Learned estimates of DFT results for known or invented materials:

| crystal | symmetry | theory | result |
|---|---|---|---|
| GdY3As3Ir4S | Pnma | ML-r2SCAN | G 65 GPa |
| ScIn2GeSi | #107 | ML-r2SCAN | ωp 5.1 eV |